Surrogate-model predictions

SiC, Bi on the C site paired with a C vacancy in the 0 charge state, 4H / ML-predicted r2SCAN / migration barrier 5.14 eV
SnO2, 0 state of Si(i), rutile / ML-HSE06 / migration barrier 0.81 eV
In2O3 (Ia-3), W in interstitial configuration in charge state +2, bixbyite / surrogate r2SCAN / migration barrier 1.85 eV
AlAs, Ta on interstitial sites in the +5 charge state, zinc-blende / ML-estimated r2SCAN / migration enthalpy 2.4 eV
monoclinic HfO2, migration of the vanadium interstitial, q = +3 / estimated r2SCAN / migration barrier 2.62 eV
ZrO2, Sb_i in the +3 charge state, tetragonal / estimated r2SCAN / kinetic barrier to long-range diffusion 2.05 eV
ZnO, Cu in interstitial configuration carrying total charge +2, wurtzite / ML-predicted r2SCAN / diffusion barrier 0.54 eV
zinc-blende CdTe, diffusing Ge interstitials carrying total charge 0 / ML-estimated r2SCAN / migration barrier 0.54 eV